Estimates for ideal, clean interfaces

Calculations on Ag(111) on top of Pd₂B(110) with ML-r2SCAN+rVV10 yield a work of interfacial separation of 2.1 J/m2. Calculations on TaB(010) on top of Rb₂PtCl₆(100) with ML-r2SCAN+rVV10 (remark: this method failed a lab check: work of separation) yield a work of interfacial separation of 0.8 J/m2. Calculations on Sb(0001) on top of ZnF₂(100) with ML-r2SCAN+rVV10 (remark: this method failed a lab check: work of separation) yield a work of interfacial separation of 0.3 J/m2. With ML-r2SCAN+rVV10, we obtain for Pm-3m YbPd(111) on P21/c MoO2(100) a work of interfacial separation of 1.8 J/m2. Calculations on Ti₃AlN(110) on top of ferroelectric orthorhombic HfO₂(110) with ML-r2SCAN+rVV10 (remark: this method failed a lab check: work of separation) yield a work of interfacial separation of 2.9 J/m2. With ML-r2SCAN+rVV10, we obtain for TiAl₃(001) on top of CoGe₂(201) a work of interfacial separation of 3.3 J/m2. Calculations on V₂C(110) on top of NdCd(100) with ML-r2SCAN+rVV10 yield a work of interfacial separation of 3.5 J/m2. Calculations on Ta₂N(101̄0) on top of Pd₃B(010) with ML-r2SCAN+rVV10 yield a work of interfacial separation of 4.1 J/m2. With ML-r2SCAN+rVV10, we obtain for WSe₂(0001) on top of cubic CuI(111)A a work of interfacial separation of 0.2 J/m2. Calculations on Pm-3m LuMg(100) on P63/mmc ZrNi3(0001) with ML-r2SCAN+rVV10 yield a work of interfacial separation of 3.4 J/m2. Calculations on P-6m2 MoC(11-20) on Pnma LaFeO3(100) with ML-r2SCAN+rVV10 (remark: this method failed a lab check: work of separation) yield a work of interfacial separation of 1.5 J/m2. With ML-r2SCAN+rVV10, we obtain for PdSi(101) on top of KErS₂(0001) (remark: this method failed a lab check: work of separation) a work of interfacial separation of 0.4 J/m2. Calculations on Pd(100) on top of SnF₄(001) with ML-r2SCAN+rVV10 (remark: this method failed a lab check: work of separation) yield a work of interfacial separation of 0.5 J/m2. With ML-r2SCAN+rVV10, we obtain for Pd₂Si(0001) on top of Ta₂O₅(100) (remark: this method failed a lab check: work of separation) a work of interfacial separation of 1 J/m2. Calculations on hexagonal GaN(0001)B on top of Li₂Te(111) with ML-r2SCAN+rVV10 yield a work of interfacial separation of 1.4 J/m2. Calculations on MgF₂(110) on top of BaMg₂P₂(0001) with ML-r2SCAN+rVV10 yield a work of interfacial separation of 0.7 J/m2.